Properties predicted by machine learning (not simulated directly)

Crystal, Theory, Interfacial energy [J/m2]
NiSi2/ZnTe(001) contact, ML-DFT (r2SCAN), 1.0
ScAu/AlAs(001) contact, ML-DFT (r2SCAN), 0.2
CoSn2/Si(110) contact, ML-DFT (r2SCAN), 0.6
ScZn12 on InAlP2(110), ML-DFT (r2SCAN), 0.6